Learned estimates of DFT results for possibly hypothetical materials (not simulated directly)

With ML-r2SCAN shifted to the HSE06 gap, we obtain for LiSrIrH6 (F-43m) a Abbe number of 32.
With ML-r2SCAN+rVV10 shifted to the HSE06 gap, we obtain for Cs2CeScTe4 (P2/m) a Abbe number of 11.
Calculations on Rb<sub>5</sub>AtCl<sub>4</sub> (I4/m) with ML-r2SCAN shifted to the HSE06 gap with spin–orbit coupling yield a Abbe number of 34.
With ML-r2SCAN shifted to the HSE06 gap, we obtain for Sr3CaV2O9 (P21/c) a Abbe number of 27.
Calculations on C7H6AgF3Nb2O2 (P-1) with ML-r2SCAN+rVV10 shifted to the HSE06 gap yield a Abbe number of 15.
Calculations on C3H7ClFN (P21/c) with ML-r2SCAN+rVV10 shifted to the HSE06 gap yield a Abbe number of 60.
Calculations on AgCuHgZnBr6 (C2) with ML-r2SCAN+rVV10 shifted to the HSE06 gap yield a Abbe number of 10.
Calculations on N34H22F4 (P-1) with ML-r2SCAN+rVV10 shifted to the HSE06 gap yield a Abbe number of 45.
Calculations on yttrium tantalum oxide (YTa<sub>3</sub>O<sub>9</sub>) (I-42m) with ML-r2SCAN shifted to the HSE06 gap yield a Abbe number of 29.
Calculations on C<sub>15</sub>H<sub>18</sub>ClNO<sub>4</sub>Fe (P2<sub>1</sub>) with ML-r2SCAN+rVV10 shifted to the HSE06 gap yield a Abbe number of 35.
With ML-r2SCAN+rVV10 shifted to the HSE06 gap, we obtain for AlTl10InO8 (P3m1) a Abbe number of 7.
With ML-r2SCAN shifted to the HSE06 gap, we obtain for sodium niobium oxide (NaNbO<sub>3</sub>) (I-42d) a Abbe number of 22.